crystal	space group	functional	remark	magnitude of the spin polarisation of the Fermi-level density of states [%]
Al2InMn3	Pmma, orthorhombic	ML-r2SCAN	-	0.6
Co10Ge2As3Ru7	C2	ML-r2SCAN+rVV10	-	34.2
Cu18In3Mg15Mo10Nb2	P2/m, monoclinic	ML-r2SCAN	-	1.4
OsTa2	I4/mmm, tetragonal	ML-r2SCAN	-	13.0
Cu7Ag3	Pmmm	ML-r2SCAN	-	4.5
CrN3Nd2	Immm, orthorhombic	ML-r2SCAN+rVV10	4f moments left out	0.0
CoSiO4	I41md	ML-r2SCAN	-	99.5
La2NiCu	Amm2	ML-r2SCAN	-	4.6
Ag5Ni2Se4	C2/m, monoclinic	ML-r2SCAN	-	0.8
DyMn2O6	P-31m, trigonal	ML-r2SCAN	4f moments left out	99.1
Fe3Ge4Mn	R3, rhombohedral	ML-r2SCAN	-	35.4
UPt4Hg	F-43m	ML-r2SCAN	-	11.4
BCoNORa2	P4/nmm, tetragonal	ML-r2SCAN+rVV10	-	2.8
Co2FeGa3	P4/mmm, tetragonal	ML-r2SCAN	-	0.0
Y4CuNi5Ge13	Cmcm	ML-r2SCAN	-	1.8
AlGaHf2Ni4	P-3m1, trigonal	ML-r2SCAN	-	5.6
C3Cr4Y2	P4/mmm, tetragonal	ML-r2SCAN	-	0.4
NO7Re2	C2/m, monoclinic	ML-r2SCAN+rVV10	-	5.1
V2Te3	P21/m	ML-r2SCAN+rVV10	-	70.4
Ta7Al2VFeGe	P-4m2	ML-r2SCAN	-	0.6
FeSc2TaTe6	F222, orthorhombic	ML-r2SCAN+rVV10	-	0.9
GaTc6V5	Pmma, orthorhombic	ML-r2SCAN	-	1.9
Al2Ni9Si	P4/mmm, tetragonal	ML-r2SCAN	-	68.3
IrO2(BrO2)(BrO3)	P312	ML-r2SCAN+rVV10	-	20.2
Al3Co3Rh2	Cm, monoclinic	ML-r2SCAN	-	17.3
Bi2Cu2HfY	C2/m, monoclinic	ML-r2SCAN	-	3.1
MnNNb	P4/nmm, tetragonal	ML-r2SCAN	-	0.0
CuF6InMg3Sb	P-4m2, tetragonal	ML-r2SCAN+rVV10	-	9.8
BrNi2Te3Th	P-4, tetragonal	ML-r2SCAN+rVV10	-	3.1
O3Ru	Im-3, cubic	ML-r2SCAN	-	0.9
Ir3O	P-3m1, trigonal	ML-r2SCAN	-	3.1
Co3Ni	I4/mmm, tetragonal	ML-r2SCAN	-	62.3